Predictions of a model fitted to DFT for materials that may not exist.

ML-r²SCAN+rVV10 gives cubic ZrIr$_3$ (111) grown on cubic Cu (100), coincidence cell 2 a work function of ZrIr$_3$ minus that of Cu of 0.3 eV. ML-r²SCAN+rVV10 predicts that cubic NdHg (100) grown on cubic Co (100) has a work function of NdHg minus that of Co of -1.2 eV. ML-r²SCAN+rVV10 gives cubic Rh (111) grown on hexagonal LaGa$_2$ (0001), coincidence cell 3 a work function of Rh minus that of LaGa$_2$ of 1.2 eV. ML-r²SCAN+rVV10 gives Pmmn CuTe(001) on P63mc VN(10-10) a work function of CuTe minus that of VN of 0.7 eV. ML-r²SCAN+rVV10 predicts that cubic Nb$_3$Te (110) grown on orthorhombic TiB (001), coincidence cell 2 has a work function of Nb$_3$Te minus that of TiB of -0.2 eV. ML-r²SCAN+rVV10 gives P6/mmm NdGa2(10-12) on P-31c Ti3O(10-10) a work function of NdGa$_2$ minus that of Ti$_3$O of 0.8 eV. ML-r²SCAN+rVV10 predicts that cubic Mo$_3$Ga (100) grown on orthorhombic TaIrTe$_4$ (001) has a work function of Mo$_3$Ga minus that of TaIrTe$_4$ of -0.5 eV. ML-r²SCAN+rVV10 gives cubic ThGe (100) grown on cubic Cu (100), coincidence cell 2 a work function of ThGe minus that of Cu of -0.8 eV.